Estimated by a model fitted to DFT

[ML-predicted r2SCAN+rVV10] Ce(001)/YOF(0001) interface (remark: this method failed a lab check: a work of adhesion's change between two substrates): interface separation energy = 0.77 J/m2
[ML-predicted r2SCAN+rVV10] orthorhombic PdSe2(001) covered by orthorhombic Sr3P4(100): work of separation per unit area = 0.79 J/m2